Surrogate-model predictions for possibly hypothetical materials

| Compound | Space group | Case | Functional | Remark | Result |
|---|---|---|---|---|---|
| Hf$_2$NiAl$_3$ | R$\bar{3}$m | - | ML-r²SCAN | - | ħω_p 3.45 eV |
| Co$_2$Te$_3$ | R$\bar{3}$ | - | ML-r²SCAN | - | predicted band gap 0.00 eV |
| SrAg2ZrCl8 | I-4 | - | ML-HSE | - | predicted band gap 3.34 eV |
| Pd$_3$S$_8$ | R$\bar{3}$ | (10$\bar{1}$1)-oriented surface | ML-BEEF-vdW, on RPBE's structures | - | BEEF-vdW oxygen adsorption energy E$_{ads}$ 1.30 eV |
| orthorhombic Ba4CrRuO8 | Cmmm | - | ML-r2SCAN+U | - | formation energy from the elements -2.61 eV/atom |
| Ta$_4$Al$_3$GaRh$_9$ | Cmmm | - | ML-r²SCAN | - | rigidity modulus 80 GPa |
| Zn$_4$Te$_3$S | R3m | substitutional Li impurity at the Zn site, in the growth that favours it most | ML-r2SCAN with HSE06 band edges | further charges may be stable | defect formation energy E^f for a mid-gap Fermi level -0.29 eV |
| La$_3$Al$_2$Si$_3$ | P6$_3$/mcm | (11$\bar{2}$0)-oriented surface | ML-r²SCAN | - | surface energy per unit area 0.98 J/m² |
| Fe$_3$Pd$_4$ | I4/mmm | (001)-oriented surface | an ML model of the study of adsorption in HSE06+D4 (starting from r2SCAN+rVV10's structures) | - | ΔE$_{ads}$ of O (HSE06-D4) 1.28 eV |
| La$_3$Cu$_3$Bi$_4$ | I$\bar{4}$3d | (110)-oriented surface, from the bulk band edges | ML-HSE | - | E$_{vac}$ − E$_{VBM}$ 4.37 eV |
| Li$_2$Pd$_3$B | P4$_3$32 | - | ML-r²SCAN | - | formation energy from the elements -0.41 eV/atom |
| LaPdIn$_2$ | Cmcm | In_Pd + Pd_In antisite pair, charge: 0 | ML-r²SCAN | - | formation energy of a close antisite pair 0.82 eV |
| Mg$_2$WO$_5$ | C2/m | - | ML-r2SCAN+U | without LO-TO splitting | highest Γ-point phonon frequency 996 cm-1 |
| Nb6TcBi | Pm-3 | - | ML-GGA-PBEsol | - | rigidity modulus 77 GPa |
| amorphous In$_{0.5}$Nd$_{0.5}$O$_{1.29}$N$_{0.14}$/GaN | - | - | ML-r2SCAN with hybrid band edges | a learned potential made the glass; this method failed a lab check; 4f levels left out | conduction band offset (In$_{0.5}$Nd$_{0.5}$O$_{1.29}$N$_{0.14}$ relative to GaN) -0.35 eV |
| 3C-SiC(100)–Tl interface | - | - | ML-r2SCAN with HSE06 band edges | this method failed a lab check | Φ$_{Bn}$ 0.52 eV |
| Ba$_3$OTe$_2$ | Pnma | - | ML-r²SCAN | - | lattice contribution to the thermal conductivity at 300 K (directional average, single isotope per element, r2SCAN + BTE) 1.11 W/(m K) |
| Zr2NbAl | P4/mmm | - | ML-r²SCAN | - | predicted band gap 0.00 eV |
| Zr$_{0.56}$Hf$_{0.27}$Na$_{0.17}$O$_{1.36}$N$_{0.26}$ glass | - | - | ML-r2SCAN+rVV10 | a learned potential made the glass | Young's modulus of elasticity 126 GPa |
| Ba$_6$Ca$_{14}$Zr$_3$Ge$_7$TeO$_{43}$ | I4$_1$md | - | ML-HSE | - | static dielectric constant ε$_0$ 23.0 |
| Si$_{28}$Rh$_4$C$_{31}$ | P$\bar{4}$3m | - | ML-r²SCAN | - | high-frequency dielectric constant 8.6 |
| CdTe(001)–MgY interface | - | - | ML-r²SCAN | - | areal energy density of the interface -1.20 J/m² |
| GdBiMo$_2$O$_8$ | C2/m | - | ML-HSE | - | high-frequency dielectric constant 5.46 |
| InAlTe$_5$ | P$\bar{1}$ | - | ML-r2SCAN+rVV10 | - | rigidity modulus 11.4 GPa |